Surrogate-model predictions

Task: estimate the ML-estimated HSE06 result for As at a site normally held by C adjacent to Cl occupying one Si site in 3C-SiC (F-43m) (remark: shallow levels aren't counted).
Answer: transition level above valence band (+2/+1) 1.43 eV

Task: estimate the ML-HSE06 result for Mn on Al's site next to Mn on Al's site in w-AlN.
Answer: stabilization energy of the pair in Mn_Al(-1) + Mn_Al(-1) → Mn_Al–Mn_Al(-2) -0.32 eV